Output of a DFT surrogate for possibly hypothetical materials (not first-principles results)

When a (100)-oriented surface of KTP-type KSnO(AsO$_{4}$) (from the bulk band edges) is calculated with ML-r2SCAN, the ionization energy is 7.4 eV.